Predictions of a model fitted to DFT (not simulated directly):

[ML-HSE06+SOC] junction between AlGaP (81.25% Al) and AlP, strained to GaAs0.5625P0.4375 (001) (remark: this method failed a lab check): Ev(Al0.8125Ga0.1875P) - Ev(AlP) = 0.1 eV
[ML-r2SCAN] Sc2HfZrO [P4/mmm], neutral Vac_O, O-rich chemical potentials: formation energy = 6.6 eV
[ML-r2SCAN] Se in Cu at 750 K: GB segregation free energy = -0.8 eV
[ML-r2SCAN+rVV10] Ru (0001) in contact with orthorhombic perovskite-structured NaTaO3 (010) (remark: this method failed a lab check): interface separation energy = 0.7 J/m2